Throughout this document, values are a machine-learned model's estimates of what the named functional would produce, not calculations or measurements. Some random noise has been added.

Property: pair binding strength (energy by which the neutral pair lies below its separate neutral constituents); system: the 1NN complex of one Br atom in place of a host O atom with the Cr_i defect in rock-salt MgO; estimated HSE06 value: 0.79 eV.
Applied to substitutional Hf on the Ge site adjacent to the Ru_Si substitutional defect in SiGe, estimated HSE06 gives the defect binding energy (pair and separate parts all uncharged, positive means bound) as 0.9 eV.
With the estimated r2SCAN+rVV10 functional, the work of separation (relaxed, with the impurity staying on whichever surface gives the lower energy) for the Pd(001)/NaTaO3(120) (orthorhombic perovskite structure) interface with H impurities at 3.4e14 cm⁻² (remark: this method failed a lab check: a work of adhesion's change between two substrates) works out to 1.0 J/m2.
The estimated HSE06 number for the pair binding energy (neutral charge states, negative if unbound) of one Bi atom in place of a host O atom and one Cr atom in place of a host Al atom on neighbouring sites in θ-Al2O3 is about 1.49 eV.
